Estimates, from a fitted model

Columns: ML-estimated band-gap energy [eV]; ML-estimated highest zone-center phonon frequency [cm⁻¹]; ML-estimated bulk modulus [gigapascals]; ML-estimated Young's modulus [GPa]
RbYSe2 = 3.23 193 39.3 60
K2P2S6Zn = 3.40 600 19.4 25.6
Ca2ScAsO6 = 4.03 799 165 230
W0.25Ru0.75Te2 = 0.33 257 68 99
NaGe2P3 = 1.76 428 42.2 53
Cs2Te0.5O0.5 = 2.20 260 13.4 14.2
Ga2MoSe2S10 = 1.75 511 18.3 29.2
LaSmS3 = 2.16 322 76 87
TlHg3P1.9As0.1Cl3 = 2.07 418 30.2 30.8
Dy2BaY2Ag6O10 = 2.86 631 102 93
CdGa1.9Fe0.1O4 = 3.34 706 182 160
LiCdBi = 0.06 203 39.4 49.8
ZnHg3(TeF2)2 = 2.33 393 41.4 42.9
La2MgGeO6 = 5.02 719 157 207
Al0.85Ga0.15As0.8Sb0.2 = 1.75 385 70 96
Te0.84Se0.16 = 0.53 167 19.5 40.4
Li1.2Rb0.8BeH4 = 5.32 1710 18.9 39.7
Zn0.33Mg0.67Ga2O4 = 4.95 739 189 228
Cu0.378K0.042Sb2Se3 = 0.90 220 32.8 38.2
Mn3Se6Te = 1.22 244 40.9 58
P63mc HgO0.5S0.5 = 1.74 543 43.0 36.8
Hg0.94Zn0.06S = 1.32 330 47.9 39.5
GaSbH9C3I3 = 2.86 2709 9.4 11.6
K2Ga2Se5 = 2.16 299 21.1 29.1